Approximate values: calculated results with some random noise added.

We consider substitutional Sb at the Ge site with 5 Ti and 2 Si neighbours (site 6) in the amorphous layer of the a-Ti0.50(Si,Ge)0.50/Si0.5Ge0.5 contact (sample 6), for which the approximate HSE06+SOC electron injection barrier shift is 0.0 eV.
Entry for As in a void of the film (site 3, with 4 Ti and 4 Si as neighbours) at a contact of amorphous Ti0.50Si0.50 on Si, sample 17: approximate r2SCAN (VASP, relaxed) electron injection barrier shift = 0.01 eV.
For S in a void on the film side of the a-Ti0.62(Si,Ge)0.38/Si0.5Ge0.5 interface (sample 3, site 3, coordinated by 4 Ti, 2 Ge and 1 Si), the electron injection barrier shift at the approximate HSE06+SOC level of theory is -0.1 eV.
Going by approximate r2SCAN (VASP, relaxed), the electron injection barrier shift for substitutional As on Si site 1 (1 Ti, 1 Ge and 3 Si neighbors) in the amorphous Ti0.50(Si,Ge)0.50 contact layer on Si0.5Ge0.5 (sample 12) should be about -0.15 eV.
In the approximate r2SCAN (VASP, unrelaxed, k points: 2, spin orbit: False) description of Sn for Ge in plane 1 (site 3, with 1 Ni, 1 Ge and 2 Si as neighbours) at a contact of amorphous Ni0.50(Si,Ge)0.50 on Si0.5Ge0.5, sample 2, the electron injection barrier shift is about -0.08 eV.
In this work, the electron injection barrier shift for the Sb-on-Si defect in atomic layer 2 (site 4, next to 4 Si atoms) of the Si/amorphous Mo0.33Si0.67 junction, sample 2 at the approximate HSE06 (Ansatz, unrelaxed, k points: 2, spin orbit: False) level is -0.5 eV.
Modelling In for Ge in plane 2 (site 1, with 4 Ge as neighbours) at a contact of amorphous Ni0.50Ge0.50 on Ge, sample 1 with approximate r2SCAN (VASP, relaxed, spin orbit: False), one finds that the electron injection barrier shift is about 0.17 eV.
Question: For In for Ge in plane 3 (site 3, with 2 Ge and 2 Si as neighbours) at a contact of amorphous Ti0.50(Si,Ge)0.50 on Si0.5Ge0.5, sample 10, what is the electron injection barrier shift in approximate HSE06 (VASP, unrelaxed, spin orbit: False)? Answer: 0.5 eV.
In this work, the electron injection barrier shift for As in a void on the film side of the a-Ti0.50(Si,Ge)0.50/Si0.5Ge0.5 interface (sample 14, site 1, coordinated by 1 Ti, 3 Ge and 4 Si) at the approximate r2SCAN (Ansatz, on VASP's structure) level is -0.04 eV.
Note that the approximate r2SCAN (Ansatz, on VASP's structure) electron injection barrier shift for Se for Si in plane 3 (site 2, with 1 Ge and 3 Si as neighbours) at a contact of amorphous Ti0.33(Si,Ge)0.67 on Si0.5Ge0.5, sample 4 is -0.2 eV.
As for the B-on-Si defect in atomic layer 3 (site 2, next to 4 Si atoms) of the Si/amorphous Hf0.50Si0.50 junction, sample 1, the electron injection barrier shift with approximate HSE06+SOC comes out at about 0.7 eV.
Approximate r2SCAN (VASP, relaxed) | the B-doped a-Ti0.50Ge0.50/Ge contact (sample 1, dopant on Ge site 4 in the film, coordination 6 Ti + 2 Ge) | electron injection barrier shift | 0.1 eV
System: substitutional Sb on Si site 3 (4 Ti and 2 Si neighbors) in layer 1 of the a-Ti0.50Si0.50/Si interface (sample 7); functional: approximate HSE06+SOC; electron injection barrier shift: about 0.0 eV.
Entry for the Se-on-Si defect in atomic layer 2 (site 1, next to 4 Si atoms) of the Si/amorphous Ti0.50Si0.50 junction, sample 14: approximate HSE06+SOC electron injection barrier shift = about -0.03 eV.
When P for Ge in the film (site 6, with 7 Ti, 1 Ge and 1 Si as neighbours) at a contact of amorphous Ti0.50(Si,Ge)0.50 on Si0.5Ge0.5, sample 4 is treated with approximate HSE06+SOC, the electron injection barrier shift is about 0.17 eV.
Result for the P-doped a-Ni0.50(Si,Ge)0.50/Si0.5Ge0.5 interface (sample 3, dopant on Si site 3 in layer 1, coordination 3 Ni + 2 Ge + 1 Si), approximate r2SCAN (VASP, relaxed) level, electron injection barrier shift: 0.0 eV.
Going by approximate r2SCAN (VASP, unrelaxed), the electron injection barrier shift for the P_Si defect coordinated to 1 Ge and 3 Si at site 1 in plane 3 of Si0.5Ge0.5/a-Ti0.62(Si,Ge)0.38 junction sample 2 should be -0.5 eV.
Within approximate HSE06+SOC, the electron injection barrier shift for substitutional As on Si site 3 (4 Co and 2 Si neighbors) in layer 1 of the a-Co0.50Si0.50/Si interface (sample 2) comes to about -0.20 eV.
